Calculated results with some random noise added

- monoclinic hafnium(IV) oxide [P21/c], complex formed by Li in an interstitial position and Al incorporated on the Hf sublattice (Li_i–Al_Hf): approximate HSE06 association energy for (Al_Hf–Li_i)⁰ from Al_Hf¹⁻ + Li_i¹⁺ (isolated defects minus complex) 0.97 eV
- monoclinic zirconium(IV) oxide, complex formed by Ge incorporated on the Zr sublattice and C incorporated on the O sublattice (Ge_Zr–C_O): approximate HSE06 (remark: the host may rearrange around C_O(+4)) association energy for (C_O–Ge_Zr)⁴⁺ from C_O⁴⁺ + Ge_Zr⁰ (isolated defects minus complex) 2.73 eV
- diamond cubic Si [Fd-3m], Te on Si's site next to interstitial F: approximate HSE06 association energy for Fermi level at the conduction band minimum (isolated defects minus complex) 1.07 eV
- wurtzite GaN [P63mc], Sc on Ga's site next to a vacancy of N: approximate HSE06 association energy for (Sc_Ga–Va_N)¹⁻ from Sc_Ga⁰ + Va_N¹⁻ (isolated defects minus complex) 0.51 eV